Estimates from a network trained on simulations for materials that may not exist (not calculations):

ML-r2SCAN+rVV10 with HSE06 band edges gives monolayer WSi2N4 on W(111) (remark: this method failed a lab check) an electron Schottky barrier of 0.4 eV.
ML-r2SCAN+rVV10 with HSE06 band edges predicts that monolayer α-In2Se3 (tetrahedral In down) on Sn(101) (remark: this method failed a lab check) has an electron Schottky barrier of 0.3 eV.
ML-r2SCAN+rVV10 with HSE06 band edges predicts that monolayer ZrSe2 on Au(111) (remark: this method failed a lab check) has an electron Schottky barrier of 0.3 eV.
ML-r2SCAN+rVV10 with HSE06 band edges predicts that 1L BiOI in contact with Cd(10-10) (remark: this method failed a lab check) has an electron Schottky barrier of -0.4 eV.
ML-r2SCAN+rVV10 with HSE06 band edges gives monolayer PtS2 on ZrSiTe (remark: this method failed a lab check) an electron Schottky barrier of 0.8 eV.
ML-r2SCAN+rVV10 with HSE06 band edges gives 1L GeS in contact with VS2 (remark: this method failed a lab check) an electron Schottky barrier of 2.1 eV.
ML-r2SCAN+rVV10 with HSE06 band edges gives 1L PbI2 in contact with Ag(111) (remark: this method failed a lab check) an electron Schottky barrier of -0.3 eV.
ML-r2SCAN+rVV10 with HSE06 band edges gives monolayer SnO on graphite (remark: this method failed a lab check) an electron Schottky barrier of 2.4 eV.
ML-r2SCAN+rVV10 with HSE06 band edges gives monolayer GaTe on Ti2CCl2 (remark: this method failed a lab check) an electron Schottky barrier of 1.1 eV.
ML-r2SCAN+rVV10 with HSE06 band edges predicts that 1L α-In2Se3 (tetrahedral In down) in contact with Re(0001) (remark: this method failed a lab check) has an electron Schottky barrier of 0.1 eV.
ML-r2SCAN+rVV10 with HSE06 band edges gives 1L MoS2 in contact with Y(0001) (remark: this method failed a lab check) an electron Schottky barrier of 0.5 eV.
ML-r2SCAN+rVV10 with HSE06 band edges gives monolayer MoSSe (Se side down) on Tl(10-10) (remark: this method failed a lab check) an electron Schottky barrier of 0.5 eV.